Properties predicted by machine learning for real and hypothetical materials (not first-principles results)

Calculations on monoclinic In<sub>2</sub>HfF<sub>6</sub> in C2/m with ML-r2SCAN+rVV10 yield an average electron effective mass of 0.63 mₑ. With ML-r2SCAN meta-GGA, we obtain for TaNbMo4O17 in P-1 an average electron effective mass of 0.97 mₑ. With ML-r2SCAN+U, we obtain for Cs2Nb6RuCl18 in R-3, No. 148 an average electron effective mass of 25.0 mₑ. With ML-r2SCAN+rVV10, we obtain for RbNbS3 in Cmc21 an average electron effective mass of 0.92 mₑ. Calculations on monoclinic K<sub>2</sub>LaMo<sub>2</sub>O<sub>7</sub> in C2/m with ML-r2SCAN+U yield an average electron effective mass of 1.19 mₑ. With ML-r2SCAN+rVV10, we obtain for Cs4K3NaCl8 in R-3m an average electron effective mass of 0.44 mₑ. Calculations on KAg2Br3 in Cmcm with ML-r2SCAN+rVV10 yield an average electron effective mass of 0.36 mₑ. Calculations on monoclinic Cs<sub>2</sub>In<sub>2</sub>O<sub>3</sub>F<sub>2</sub> in C2/m with ML-r2SCAN meta-GGA yield an average electron effective mass of 0.41 mₑ. With ML-r2SCAN+U, we obtain for orthorhombic MgTiO(PO<sub>4</sub>)<sub>2</sub> in Pnma an average electron effective mass of 7.3 mₑ. Calculations on AgAu7(SeO3)8 in P-1 with ML-r2SCAN meta-GGA yield an average electron effective mass of 2.68 mₑ. Calculations on NbAgBi2Se4F3 in C2/c with ML-r2SCAN meta-GGA yield an average electron effective mass of 0.87 mₑ. Calculations on trigonal CsTl<sub>3</sub>(SeO<sub>3</sub>)<sub>2</sub> in P-3 with ML-r2SCAN meta-GGA yield an average electron effective mass of 0.82 mₑ.